Sb9S in P3121, (10-10) surface by ML-r²SCAN+rVV10 -> surface energy γ 0.4 J/m2
C20H6Cl10N2 in P-1 by ML-r²SCAN+rVV10 -> mh 5 m₀
Ho3Ni6Ga2 in Im-3m by ML-DFT-r2SCAN (remark: 4f levels left out) -> estimated electronic band gap 0.0 eV
La3Ag8 in Immm by ML-DFT-r2SCAN -> plasma energy ħω_p 3.5 eV
SiY on top of amorphous ZrO2 by ML-DFT-r2SCAN (remark: a learned potential made the glass; this method failed a lab check) -> effective metal work function 3.6 eV
Ca3Ta6O11 in P42/mmc, Li_Ca defect by ML-r²SCAN with HSE06 band edges (remark: further charges may be stable) -> charge-state transition level (−1/0) referenced to the VBM 0.2 eV
non-crystalline Si20.1Ca11.9Ge5.2O62.7 by ML-r²SCAN+rVV10 (remark: a learned potential made the glass) -> formation energy relative to the pure elements -2.9 eV per atom
MgGa3Si4 in P-1 by ML-r²SCAN+rVV10 -> bulk elastic modulus 74 GPa
In0.875Al0.125P/ZnSe on Si0.0625Ge0.9375(110) by ML-HSE06 + spin-orbit coupling (remark: this method failed a lab check) -> valence band step from ZnSe to In0.875Al0.125P 0.6 eV
Zr2N2Te in Pnma by ML-r²SCAN+rVV10 -> electron effective mass 0.7 m₀
TiN(001) on Al-ended AlB2(0001) (aluminium diboride structure) by ML-r²SCAN+rVV10 (remark: this method failed a lab check) -> interface separation energy 1.6 J/m2
AsAlSe2 in R3m by ML-DFT-HSE06 -> high-frequency relative permittivity 9
K2Sr2HfTi2O8F2(01-12) in P3m1 by ML-r²SCAN+rVV10 -> ionization potential 4.9 eV
NaMgB13N in Ima2 by ML-DD-r²SCANH -> estimated electronic band gap 2.4 eV
Ba3SeO6 in R-3 by ML-r²SCAN+rVV10 -> G 23 GPa
Mg3BN3 in P4/mmm, Ge_B defect, at the allowed chemical potentials that minimize its formation energy by ML-r²SCAN with HSE06 band edges (remark: further charges may be stable) -> ΔHf (EF = E_VBM + Eg/2) 2.8 eV
Ba4AgAuO6 in Cmcm, Au_Ba defect by ML-DFT-HSE06 (remark: further charges may be stable) -> charge-state transition level (−1/0) referenced to the VBM 0.5 eV
PdIn deposited on β-Ga2O3(100) by ML-r²SCAN with HSE06 band edges (remark: this method failed a lab check) -> electron injection barrier 0.5 eV
Pd3In2 in P63/mmc, (10-12) surface by an ML model of the study of adsorption in HSE06+D4 (starting from r²SCAN's structures) -> ΔE_ads(CO) at the HSE06-D4 level -1.4 eV
single-layer PtS2 on an Ir(111) electrode by ML-r²SCAN+rVV10 -> rigid work of separation 1.8 J/m2
NiRh3B2 in Ibam, (100) surface by ML-RPBE -> ΔE_N (RPBE) -0.2 eV
film of Sc4C3(110) on Sb2AsS2(20-1) by ML-r²SCAN+rVV10 (remark: this method failed a lab check) -> work of separation per unit area 2.2 J/m2
amorphous Al73Ca17Si10 oxide by ML-r²SCAN with HSE06's shift (remark: a learned potential made the glass; this method failed a lab check) -> estimated Tauc optical gap 5.7 eV
Sr2YSc in C2/m by ML-DFT-r2SCAN -> G 12 GPa
CaAlS3(101) in P21/c by ML-DFT-r2SCAN -> surface energy γ 0.4 J/m2
InTe8Ru3Se3 in P21 by ML-DFT-HSE06 -> estimated electronic band gap 0.0 eV
Ca2Ni4CdSb3 in P-4m2 by ML-DFT-r2SCAN -> ΔHf -0.5 eV per atom
Ba2LaNbO6(111) in C2/m, from the bulk band edges by ML-DFT-r2SCAN -> ionization potential 5.6 eV
AlSb0.4375As0.5625/In0.125Al0.625Ga0.25As0.5Sb0.5 heterostructure, strained to InP (110) by ML-HSE06 + spin-orbit coupling (remark: this method failed a lab check) -> valence band step from In0.125Al0.625Ga0.25As0.5Sb0.5 to AlAs0.5625Sb0.4375 -0.3 eV
In0.1875Al0.1875Ga0.625As/Mg0.9375Zn0.0625Se heterostructure, strained to GaAs (001) by ML-HSE06 + spin-orbit coupling (remark: this method failed a lab check) -> conduction band step from In0.1875Al0.1875Ga0.625As to Zn0.0625Mg0.9375Se 0.3 eV
Y3TiO7 in Amm2, temp. 300 K by ML-DFT-r2SCAN -> lattice thermal conductivity κl in the absence of isotopic disorder 3.1 W/(m K)
Ga0.0625Al0.9375Sb/In0.5Al0.5As0.5625Sb0.4375 heterostructure, strained to In0.625Al0.375As (001) by ML-HSE06 + spin-orbit coupling (remark: this method failed a lab check) -> valence band step from In0.5Al0.5As0.5625Sb0.4375 to Al0.9375Ga0.0625Sb 0.2 eV